Approximate values from a learned model for real and hypothetical materials

Formula  Method  Remark  ε(0)
glassy Sc0.63Ta0.37O1.71N0.11  ML-DFT (r2SCAN)  a learned potential made the glass  21.4
amorphous Cu65Zr21Mg14 oxynitride with 55% N  ML-DFT (r2SCAN)  a learned potential made the glass  18.8
amorphous Hf-La-Y-O (cation ratio Hf:La:Y = 46:29:25)  ML-DFT (r2SCAN)  a learned potential made the glass  21.0
amorphous Si$_{25.9}$Mg$_{18}$O$_{29.2}$N$_{27}$  ML-DFT (r2SCAN)  a learned potential made the glass  8.8
amorphous Ca57Sc23La20 oxide  ML-DFT (r2SCAN)  a learned potential made the glass  17.7
amorphous Al-Ca-Si-O (cation ratio Al:Ca:Si = 54:35:11)  ML-DFT (r2SCAN)  a learned potential made the glass  9.3
amorphous scandium-tellurium (37 at.% Sc and 63 at.% Te)  ML-DFT (r2SCAN)  a learned potential made the glass  21.8
amorphous Sb48In32Nb20 oxide  ML-DFT (r2SCAN)  a learned potential made the glass  16.5
amorphous B/Si-doped La$_2$O$_3$ (15 cation % B and 3 cation % Si)  ML-DFT (r2SCAN)  a learned potential made the glass  23.6
amorphous La$_{26.4}$Hf$_{12.4}$O$_{54.4}$N$_{6.7}$  ML-DFT (r2SCAN)  a learned potential made the glass  24.5
amorphous (Si$_{0.48}$Hf$_{0.28}$Ti$_{0.24}$)O$_2$  ML-DFT (r2SCAN)  a learned potential made the glass  9.7
amorphous In82Hf9W9 oxide  ML-DFT (r2SCAN)  a learned potential made the glass  17.6
amorphous Sn-Si-Zn-O (cation ratio Sn:Si:Zn = 75:15:10)  ML-DFT (r2SCAN)  a learned potential made the glass  13.0
amorphous Ta45Zr31Hf18Pb6 oxide  ML-DFT (r2SCAN)  a learned potential made the glass  20.4
amorphous germanium-silicon-antimony-selenium (38 at.% Ge, 7 at.% Si, 22 at.% Sb and 33 at.% Se)  ML-DFT (r2SCAN)  a learned potential made the glass  21.9
amorphous Ge48Zr37Ca15 oxide  ML-DFT (r2SCAN)  a learned potential made the glass  13.0
amorphous Si65H23N12 at 2.368 g/cm³  ML-DFT (r2SCAN)  a learned potential made the glass  14.1
amorphous Si61Te27B12 oxide  ML-DFT (r2SCAN)  a learned potential made the glass  6.58
amorphous Si/Ba-doped Al$_2$O$_3$ (18 cation % Si and 5 cation % Ba)  ML-DFT (r2SCAN)  a learned potential made the glass  7.9
amorphous La-Ti-Hf-O (cation ratio La:Ti:Hf = 54:35:11)  ML-DFT (r2SCAN)  a learned potential made the glass  23.9
amorphous germanium-arsenic-antimony-selenium (3 at.% Ge, 12 at.% As, 25 at.% Sb and 60 at.% Se)  ML-DFT (r2SCAN)  a learned potential made the glass  19.6
amorphous (Si$_{0.53}$Ti$_{0.47}$)O$_2$  ML-DFT (r2SCAN)  a learned potential made the glass  8.8
amorphous Si50Y30Al20 oxide  ML-DFT (r2SCAN)  a learned potential made the glass  8.6
amorphous tin-silicon-tellurium-sulfur (13 at.% Sn, 8 at.% Si, 55 at.% Te and 24 at.% S)  ML-DFT (r2SCAN)  a learned potential made the glass  26.0
amorphous Hf-Si-P-O (cation ratio Hf:Si:P = 64:28:8)  ML-DFT (r2SCAN)  a learned potential made the glass  11.6
amorphous Al-Ta-O (cation ratio Al:Ta = 52:48)  ML-DFT (r2SCAN)  a learned potential made the glass  12.3
amorphous Ge9In27Se56S8  ML-DFT (r2SCAN)  a learned potential made the glass  15.5
amorphous silver-germanium-antimony-selenium (24 at.% Ag, 7 at.% Ge, 19 at.% Sb and 50 at.% Se)  ML-DFT (r2SCAN)  a learned potential made the glass  22.7
amorphous selenium-hydrogen (78 at.% Se and 22 at.% H, mass density 2.191 g cm⁻³)  ML-DFT (r2SCAN)  a learned potential made the glass  9.3
amorphous hafnium-arsenic-phosphorus-tellurium (36 at.% Hf, 16 at.% As, 8 at.% P and 40 at.% Te)  ML-DFT (r2SCAN)  a learned potential made the glass  20.9
amorphous germanium-tellurium-selenium (30 at.% Ge, 25 at.% Te and 45 at.% Se)  ML-DFT (r2SCAN)  a learned potential made the glass  12.4
amorphous Mo93Si7 oxide  ML-DFT (r2SCAN)  a learned potential made the glass  12.5